1. PtCuCa2N2 in Pmmm: ML-r²SCAN cohesive energy 4.60 eV/atom
2. In5RhY4 in P4/mmm: ML-r²SCAN permittivity at 633 nm (ε2) 20.3
3. HfAs2Ga in Fm-3m: ML-r²SCAN rms Fermi velocity 9.1 ×10⁵ m/s
4. Mg2Pd8Ta in C2/m: ML-r²SCAN lowest plasma frequency 2.83 eV
5. ZnI2O6 in P2_1: ML-r²SCAN+rVV10 and r²SCAN highest polar longitudinal frequency 847 cm-1
6. VSrO3Cl in Pnma: ML-r²SCAN vibrational free energy (1000 K) -266 meV/atom
7. Al2Sr3Ge3 in Cmcm: ML-r²SCAN reflectance (450 nm) 50.1 %
8. Cd3P2O8 in R-3: ML-HSE06 predicted least direct gap 4.49 eV
9. Co3VNi2 in R-3m: ML-r²SCAN spin polarisation at Fermi level -61 %
10. MoIn2Al6Nb12Ba3 in I-4m2: ML-r²SCAN universal anisotropy index 1.23
11. ScAc4Sb5 in I4/mmm: ML-r²SCAN+rVV10 rms Fermi velocity 3.74 ×10⁵ m/s
12. Ta3As9B36C in R3m: ML-r²SCAN+SOC conduction spin splitting 0.0 meV
13. AgAlSe2 in I-42d, Mn on Al's site, in the growth that favours it most: ML-r²SCAN with HSE06 band edges (remark: further charges may be stable) formation energy with Fermi level at valence band top (charge 0) 0.51 eV
14. AuCaO4 in I222: ML-HSE06 reflectance below the gap 0.143
15. MgPdRhTa in I-4m2: ML-r²SCAN width of hyperbolic range 0.000 eV
16. Pd3NiP2 in Ibam: ML-r²SCAN cohesive energy with spin-orbit coupling 4.41 eV/atom